Q: What does ML-r2SCAN+D3 give for glassy Si14Sb5Te81 (remark: a learned potential made the glass)?
A: The formation energy per atom (ΔEf) is 0.07 eV per atom.